Estimates for ideal, clean interfaces

- Pnma TiSi(001) on Cmcm KCuO2(010): ML-predicted r²SCAN+rVV10 (remark: this method failed a lab check: work of separation) work of separation 1.34 J/m²
- tetragonal Y₂BiO₂(001)/B1 magnesium oxide (100): ML-predicted r²SCAN+rVV10 (remark: this method failed a lab check: work of separation) work of separation 0.47 J/m²
- body-centered cubic vanadium(111)/tetragonal BaNb₇O₉(001): ML-predicted r²SCAN+rVV10 work of separation 2.62 J/m²
- hexagonal Hf₅Ge₃(10-10)/hexagonal samarium(0001): ML-predicted r²SCAN+rVV10 work of separation 2.9 J/m²
- Fm-3m SrO(100) on Pnma LaAsTe(101): ML-predicted r²SCAN+rVV10 work of separation 0.73 J/m²
- rhombohedral NaTmS₂(0001)/rhombohedral yttrium oxyfluoride (0001): ML-predicted r²SCAN+rVV10 work of separation 0.4 J/m²
- Pm-3m FeRh(100) on Fd-3m Pd13Te3(100): ML-predicted r²SCAN+rVV10 work of separation 3.85 J/m²
- 4H SiC(0001)B on Pn-3m Cu2O(111): ML-predicted r²SCAN+rVV10 work of separation 2.46 J/m²
- cubic niobium-tin(100)/cubic BaMoO₃(110): ML-predicted r²SCAN+rVV10 work of separation 2.12 J/m²
- P63/mmc PtSb(10-10) on P63/mmc Tl(0001): ML-predicted r²SCAN+rVV10 work of separation 1.04 J/m²
- tetragonal dihafnium silicide (211)/cubic gallium nitride (110): ML-predicted r²SCAN+rVV10 (remark: this method failed a lab check: work of separation) work of separation 2.82 J/m²
- tetragonal titanium hydride (101)/tetragonal titanium trialuminide (112): ML-predicted r²SCAN+rVV10 work of separation 2.35 J/m²
- hexagonal LaZn₅(10-10)/orthorhombic red lead (100): ML-predicted r²SCAN+rVV10 (remark: this method failed a lab check: work of separation) work of separation 3.43 J/m²
- AlB2-type ytterbium disilicide (11-21)/tetragonal bismuth oxyselenide (101): ML-predicted r²SCAN+rVV10 (remark: this method failed a lab check: work of separation) work of separation 1.27 J/m²
- hexagonal niobium nitride (10-10)/rhombohedral sodium azide (11-20): ML-predicted r²SCAN+rVV10 (remark: this method failed a lab check: work of separation) work of separation 0.49 J/m²
- cubic SrHg(110)/rutile-type iridium oxide (100): ML-predicted r²SCAN+rVV10 work of separation 2.87 J/m²